1. Cd3SiAs2S2 in No. 115: ML-DFT-HSE06 electronic dielectric constant 7.36
2. Sr2YGaO6 in C2/m: ML-HSE06, on the structure from r2SCAN electronic dielectric constant 3.72
3. magnesium indate in No. 56: ML-HSE06, on the structure from r2SCAN ion-clamped dielectric constant from the HSE06 hybrid functional 3.74
4. MgCeTeO6 in P-31c: ML-DFT-r2SCAN electronic dielectric constant 4.43
5. Sn3SiO4(PO4)2 in No. 19: ML-DFT-r2SCAN r2SCAN-calculated ε_inf 3.20
6. AsPO4 in No. 60: ML-DFT-r2SCAN electronic dielectric constant 3.23
7. Cd2ZnTe3 in No. 44: ML-HSE06, on the structure from r2SCAN+rVV10 ion-clamped dielectric constant from the HSE06 hybrid functional 7.21
8. Y2AsP in I-42d: ML-DFT-HSE06 electronic dielectric constant 10.7
9. La2Mo2O7 in I41/a: ML-DFT-HSE06 electronic dielectric constant 6.05
10. K3Fe2F9 in No. 194: ML-r2SCAN+U and HSE06 electronic dielectric constant 2.13
11. KCaCrF6 in No. 163: ML-DFT-r2SCAN r2SCAN-calculated ε_inf 2.06
12. Ca3CuO4 in No. 164: ML-r2SCAN0 electronic dielectric constant 3.72